Crystal & Functional & Remark & Result \\
\hline
PtW gate electrode on HfO$_{2}$, with 4.5 interfacial O atoms per nm² & ML-DFT-r2SCAN & a learned potential made the glass; this method failed a lab check & metal gate effective work function 4.93 eV \\
bilayer YS & ML-r2SCAN+rVV10 & this method failed a lab check & work of separation 0.372 J/m² \\